Surrogate-model predictions

compound; system; theory; migration barrier [eV]
fluorite-type CaF2; N interstitial migration, q = -3; ML-predicted DFT (r2SCAN); 1.4